Surrogate-model predictions

Formula & Method & Remark & Interfacial work of separation [J/m²] \\
\hline
P21/m ZrSe3(001) on P21/c SrNb2O6(010) & ML-estimated r²SCAN+rVV10 & - & 0.3 \\
fcc Al (110)/1T-PdTe$_2$ (0001) interface & ML-estimated r²SCAN+rVV10 & - & 1.1 \\
P4/mmm TaRu(101) on Pm-3n W(100) & ML-estimated r²SCAN+rVV10 & - & 5.4 \\
hexagonal ScB$_2$ (10$\bar{1}$1)/cubic YbHg (110) interface & ML-estimated r²SCAN+rVV10 & - & 2.2 \\
monoclinic Hf$_2$Te (001)/fcc Cu (110) interface & ML-estimated r²SCAN+rVV10 & - & 1.9 \\
Mg (0001)/ZrO$_2$ (110) (polar orthorhombic hafnia type) stack & ML-estimated r²SCAN+rVV10 & this method failed a lab check: a work of adhesion's change between two substrates & 1.1 \\
hexagonal MoN (11$\bar{2}$0)/rhombohedral Ba$_3$As$_2$O$_8$ (0001) interface & ML-estimated r²SCAN+rVV10 & this method failed a lab check: work of separation & 1.4 \\
I4/mmm In(001) on Fm-3m RbF(100) & ML-estimated r²SCAN+rVV10 & this method failed a lab check: work of separation & 0.3 \\
delafossite PtCoO$_2$ (01$\bar{1}$2)/rhombohedral SrCN$_2$ (11$\bar{2}$0) interface & ML-estimated r²SCAN+rVV10 & this method failed a lab check: work of separation & 1.5 \\
hexagonal Be (10$\bar{1}$1)/hexagonal Sc$_5$Si$_3$ (0001) interface & ML-estimated r²SCAN+rVV10 & - & 2.6 \\
cubic CoSi$_2$ (111)/orthorhombic Pd$_3$Te$_2$ (021) interface & ML-estimated r²SCAN+rVV10 & - & 2.4 \\
cubic NdSe (100)/monoclinic CuAl (001) interface & ML-estimated r²SCAN+rVV10 & - & 1.8 \\
P-4m2 InGaAs2(112) [zincblende (110)] on Pnma BaBr2(100) & ML-estimated r²SCAN+rVV10 & - & 0.4 \\
tetragonal ZrO$_2$ (100)/rhombohedral InSe (0001) interface & ML-estimated r²SCAN+rVV10 & - & 0.5 \\
Pm-3m ZrRu(111) on Fm-3m Ca(100) & ML-estimated r²SCAN+rVV10 & - & 2.7 \\
body-centered tetragonal In (101)/fcc Ag (100) interface & ML-estimated r²SCAN+rVV10 & - & 1.7 \\
cubic Pd$_3$Sn (111)/trigonal SiO$_2$ (10$\bar{1}$0) interface & ML-estimated r²SCAN+rVV10 & this method failed a lab check: work of separation & 1.8 \\
hexagonal Ru (10$\bar{1}$1)/orthorhombic Mg$_2$SiO$_4$ (100) interface & ML-estimated r²SCAN+rVV10 & this method failed a lab check: work of separation & 1.2 \\
I4/m Zr5Te4(110) on Ia-3 La2O3(110) & ML-estimated r²SCAN+rVV10 & this method failed a lab check: work of separation & 1.1 \\
P63/mmc La(0001) on I4/mmm WSi2(110) & ML-estimated r²SCAN+rVV10 & - & 3 \\
body-centered tetragonal In (101)/tetragonal GeO$_2$ (100) interface & ML-estimated r²SCAN+rVV10 & this method failed a lab check: work of separation & 0.5 \\
P63/mmc Ti2AlN(10-10) on Pm-3m MgPd(100) & ML-estimated r²SCAN+rVV10 & - & 2.2 \\
cubic TaN (100)/c-BN (100) interface & ML-estimated r²SCAN+rVV10 & this method failed a lab check: work of separation & 3 \\
Zn (0001)/C40-type NbSi$_2$ (11$\bar{2}$1) stack & ML-estimated r²SCAN+rVV10 & this method has passed no lab check, and failed one on pairs that react & 2.2 \\
trigonal Ti$_3$O (0001)/C15 LuIr$_2$ (111) interface & ML-estimated r²SCAN+rVV10 & - & 6.2 \\
Im-3m Na(100) on Fm-3m Co2MnGa(110) & ML-estimated r²SCAN+rVV10 & - & 1.3 \\
tetragonal FePd (101)/hexagonal HfB$_2$ (10$\bar{1}$1) interface & ML-estimated r²SCAN+rVV10 & - & 4.1 \\
Ir (111)/WSi-terminated W5Si3-type W$_5$Si$_3$ (110) stack & ML-estimated r²SCAN+rVV10 & this method has passed no lab check, and failed one on pairs that react & 5.1 \\
hexagonal Tc (10$\bar{1}$0)/tetragonal Cr$_5$B$_3$ (001) interface & ML-estimated r²SCAN+rVV10 & - & 5.9 \\
tetragonal Ni$_3$P (110)/bcc Cr (100) interface & ML-estimated r²SCAN+rVV10 & - & 3.8 \\
trirutile MgSb$_2$O$_6$ (001)/zircon-type HfSiO$_4$ (101) interface & ML-estimated r²SCAN+rVV10 & - & 1.7 \\
tetragonal YSi$_2$ (001)/antifluorite Rh$_2$P (110) interface & ML-estimated r²SCAN+rVV10 & - & 3.2 \\